Machine-learning estimates, not calculations

[ML-HSE06] monoclinic zirconia (P2_1/c), pair made of a Ga-for-O substitution and F in an interstitial position (Ga(O)–F(i)): E_bind (Ga(O)^-2 + F(i)^-1 -> (Ga(O)-F(i))^-3, > 0 is attractive) = 0.21 eV
[estimated HSE06] theta-alumina, pair made of an As-for-Al substitution and a Si-for-Al substitution (AsAl–SiAl): E_bind (As(Al)^+2 + Si(Al)^+1 -> (As(Al)-Si(Al))^+3, > 0 is attractive) = -1.06 eV
[estimated HSE06] 4H-SiC (P63mc), Al on Si's site next to interstitial Ni: E_bind (Al(Si)^-1 + Ni(i)^0 -> (Al(Si)-Ni(i))^-1, > 0 is attractive) = 0.26 eV
[surrogate HSE06] polar orthorhombic hafnium oxide (Pca2_1), pair made of a Lu-for-Hf substitution and an O vacancy (LuHf–VO): E_bind (Lu(Hf)^0 + V(O)^+2 -> (Lu(Hf)-V(O))^+2, > 0 is attractive) = 0.5 eV
[estimated HSE06] zinc-blende GaAs (F-43m), C on Ga's site next to Hf on Ga's site: E_bind (C(Ga)^-1 + Hf(Ga)^+1 -> (C(Ga)-Hf(Ga))^0, > 0 is attractive) = 0.71 eV
[ML-estimated HSE06] diamond cubic silicon, pair made of a substitutional Au dopant and a substitutional Pt dopant (AuSi–PtSi) (remark: shallow levels aren't counted): (+1/0) CTL above the VBM = 0.31 eV
[ML-estimated HSE06] wurtzite gallium nitride (P6_3mc), pair made of a Hf-for-Ga substitution and a Ga vacancy (HfGa–VGa): E_bind (neutral defects, > 0 is attractive) = 2.82 eV
[surrogate HSE06] alpha-quartz SiO2 (P3221), interstitial Cu next to interstitial H: E_bind (Cu(i)^+2 + H(i)^+1 -> (Cu(i)-H(i))^+3, > 0 is attractive) = -1.79 eV